Estimated by a model fitted to DFT

Formula  Method  Work of separation (WoS) [J/m²]
film of Fe3Al(100) on HfB2(10-11)  ML-r²SCAN+rVV10  4.78